1. film of cubic rubidium sulfide (111) on hexagonal molybdenum ditelluride (0001): ML-r2SCAN+rVV10 with HSE06 band edges VBM of the film relative to the substrate 0.43 eV
2. film of Ir3Si on amorphous hafnium silicate: ML-DFT (r2SCAN) (remark: a learned potential made the glass) work of separation W_sep without relaxation 0.95 J/m2
3. Ru23N6 (space group Fm-3m), neutral Ru vacancy, Ru-rich: ML-DFT (r2SCAN) ΔEf 0.83 eV
4. SiSeO (space group P21/c): ML-r2SCAN+rVV10, quasi-harmonic to first order r²SCAN orientation-averaged coefficient of linear thermal expansion at 300 K 16.5 10⁻⁶/K
5. YGdSb (space group #139): ML-r2SCAN+rVV10 plasma frequency ωp 2.82 eV
6. crystalline Ta3Fe on amorphous ZrO2: ML-DFT (r2SCAN) (remark: a learned potential made the glass; this method failed a lab check) effective metal work function 3.75 eV
7. CaY8Bi7Te24 (space group #160), (0001)-oriented surface: ML-RPBE energy of nitrogen adsorption with the revised Perdew–Burke–Ernzerhof (RPBE) functional 1.29 eV
8. Ba3CaGeN4 (space group #190): ML-DFT (r2SCAN) hole effective mass mh* 1.98 mₑ
9. Al2AgAuF11 (space group P-1): ML-r2SCAN and r2SCAN+rVV10 high-frequency relative permittivity 2.73
10. NaC4O3N2H4Br (space group #15): ML-DFT (r2SCAN) effective mass of electrons 6.0 mₑ
11. EuMgTlZnI2O12 (space group #2): ML-DFT (r2SCAN) lattice contribution to the thermal conductivity at 300 K (directional average, single isotope per element, r2SCAN + BTE) 2.95 W/mK
12. I4/mmm Sr2ZnN2(001) on R3m GeTe(11-20): ML-r2SCAN+rVV10 with HSE06 band edges VBM of the film relative to the substrate 0.09 eV